Machine-learning estimates, not calculations

According to ML-HSE06, Ge on the C sublattice immediately neighbouring Ti at a site normally held by Si in 4H-SiC has a binding energy associated with Ge_C(0) + Ti_Si(0) → Ge_C–Ti_Si(0) of 0.27 eV.
At the ML-HSE06 level, the Pt-on-Si substitution in the first coordination shell of the Ge-on-Si substitution in diamond cubic Si in Fd-3m shows a binding energy (positive if they attract) (Ge_Si(0) + Pt_Si(+2) → Ge_Si–Pt_Si(+2)) of 0.01 eV.
At the surrogate HSE06 level, N on O's site next to N on O's site in monoclinic HfO2 shows a complex binding energy, N_O(-1) + N_O(+2) → N_O–N_O(+1) of 2.34 eV.
According to estimated HSE06, the nearest-neighbour pair of Mg substituting for In and one Cu atom in place of a host In atom in bixbyite In2O3 has an energy gain upon Cu_In(0) + Mg_In(0) → Cu_In–Mg_In(0) of 0.85 eV.
According to surrogate HSE06, one P atom in place of a host Ga atom with a single H interstitial as its nearest neighbour in CuAu-I ordered InGaAs2 in P-4m2 (an ordered alloy) has a binding energy for E_F pinned at the valence band's top of -0.1 eV.
At the ML-predicted HSE06 level, a complex of substitutional In on the Ge sublattice and Se substituting for Ge in Ge-I shows a binding energy at E_F = the conduction band's bottom of 1.11 eV.
According to ML-HSE06, As substituting for Si paired with Hf in place of one Si atom in α-quartz SiO2 has a binding energy with the Fermi level at the conduction band's bottom of 0.8 eV.
According to surrogate HSE06, a single Cu interstitial and Ag at a site normally held by Al side by side in α-Al2O3 has a binding energy in the neutral charge state of 9.26 eV.
At the surrogate HSE06 level, iron substituting for cerium paired with nitrogen replacing an oxygen atom in fluorite CeO2 shows a binding energy of the pair in charge state -1 of 0.81 eV.
At the ML-estimated HSE06 level, a C_i interstitial beside Li replacing an Al atom in wurtzite AlN shows a fixed-charge binding energy (q = +3) of 4.17 eV.
According to estimated HSE06, the La_Al-Y_La pair in rhombohedral LaAlO3 in R-3c has a pair binding energy (La_Al(+2) + Y_La(+1) → La_Al–Y_La(+3)) of 0.26 eV.
At the surrogate HSE06 level, the Zn_Mo-H_i pair in bulk 2H-MoS2 shows an energy released by the reaction Zn_Mo(-1) + H_i(+1) → Zn_Mo–H_i(0) of 1.07 eV.
At the ML-HSE06 level, F on As's site next to Zr on Ga's site in zinc-blende GaAs shows a complex binding energy, F_As(+2) + Zr_Ga(+1) → F_As–Zr_Ga(+3) of -0.17 eV.
According to ML-estimated HSE06, Ga occupying one Sb site next to an extra F atom between lattice sites in GaSb-I has a stabilization energy of the pair in Ga_Sb(-1) + F_i(+1) → Ga_Sb–F_i(0) of 0.91 eV.
At the ML-HSE06 level, the Cu_i-F_i pair in cassiterite (SnO2) shows a binding energy (positive if they attract) (between neutral defects) of 2.66 eV.
At the ML-predicted HSE06 level, C at an interstitial site and O substituting for C on neighbouring sites in diamond shows a binding energy for all-neutral constituents of 5.34 eV.
At the estimated HSE06 level, the As_Si-P_Si complex in orthorhombic Si2N2O shows a binding energy when E_F lies at the valence band's top of -0.69 eV.
At the estimated HSE06 level, In on Ga's site next to Sn on Ga's site in wurtzite GaN shows a binding energy associated with In_Ga(0) + Sn_Ga(+1) → In_Ga–Sn_Ga(+1) of -0.02 eV.
At the ML-HSE06 level, Sc at a Ga site beside Li substituting for Ga in β-Ga2O3 shows a binding energy for E_F pinned at mid-gap of 0.12 eV.
At the ML-estimated HSE06 level, the nearest-neighbour configuration of Ti on the Mg sublattice and a single As atom replacing O in rock-salt MgO shows a binding energy of the +2 complex of 0.84 eV.
At the ML-HSE06 level, a complex of the Cu interstitial and Ta at a site normally held by W at nearest-neighbour separation in 2H-WSe2 shows a binding energy of the 0 complex of 0.5 eV.
At the ML-estimated HSE06 level, Sn on the Zn sublattice and the Li_i defect side by side in zincite (ZnO) shows a stabilization energy of the pair in Sn_Zn(+2) + Li_i(+1) → Sn_Zn–Li_i(+3) of -0.95 eV.
At the surrogate HSE06 level, S on O's site next to a vacancy of O in quartz-type GeO2 shows a binding energy associated with S_O(0) + v_O(0) → S_O–v_O(0) of 0.4 eV.
According to estimated HSE06, N on P's site next to interstitial Be in zinc-blende GaP has a binding energy for N_P(0) + Be_i(0) → N_P–Be_i(0) of 0.76 eV.